Machine-learning estimates, not calculations

- zinc-blende CdTe (F-43m), As_Te-Sn_Cd pair: surrogate HSE06 binding energy of the pair in charge state +1 1 eV
- monoclinic ZrO2, As_O substitutional defect next to the La_Zr substitutional defect: surrogate HSE06 binding energy with the Fermi level at the conduction band's bottom -0.03 eV
- wurtzite GaN, Zn on Ga's site next to interstitial K: ML-predicted HSE06 binding energy (positive if they attract) (between neutral defects) 3.58 eV
- 2H-MoS2 (P63/mmc), Mn on Mo's site next to Nb on Mo's site: surrogate HSE06 binding energy of the pair in charge state 0 0.35 eV
- diamond cubic Si (Fd-3m), P substituting for Si and the Li interstitial on neighbouring sites: ML-estimated HSE06 binding energy when E_F lies at mid-gap -0.55 eV
- monoclinic Ga2O3, Te at an O site beside Mo in place of one Ga atom: ML-estimated HSE06 binding energy (positive if they attract) (Mo_Ga(0) + Te_O(0) → Mo_Ga–Te_O(0)) 0.3 eV
- polar orthorhombic HfO2, Ba on Hf's site next to Te on O's site: ML-predicted HSE06 binding energy (attraction positive) for Ba_Hf(-2) + Te_O(0) → Ba_Hf–Te_O(-2) 0.7 eV
- zinc-blende GaSb, one B atom in place of a host Ga atom and the K_i defect side by side: surrogate HSE06 binding energy of the complex formed via B_Ga(0) + K_i(+1) → B_Ga–K_i(+1) -0.05 eV